- Mg<sub>2</sub>ZnGeSe<sub>2</sub>Te<sub>2</sub> in Pmn2<sub>1</sub>, orthorhombic, I atom occupying a Se lattice site: ML-DD-RSH-CAM (remark: further charges may be stable) transition level below conduction band (0/-1) 0.31 eV
- BiIn<sub>2</sub>GaS<sub>6</sub> in P2<sub>1</sub>/m, monoclinic, Sn atom occupying a Bi lattice site: ML-r2SCAN+rVV10 with HSE06 band edges (remark: further charges may be stable) transition level below conduction band (0/-1) 1.63 eV
- Ag<sub>2</sub>MgRuO<sub>4</sub> in I-4, tetragonal, vacancy on the Mg sublattice: ML-r2SCAN with HSE06 band edges (remark: further charges may be stable) transition level below conduction band (0/-1) 1.16 eV
- BaAl<sub>4</sub>O<sub>7</sub> in Pmn2<sub>1</sub>, orthorhombic, Mg atom occupying an Al lattice site: ML-r2SCAN with HSE06 band edges (remark: further charges may be stable) transition level below conduction band (0/-1) 4.76 eV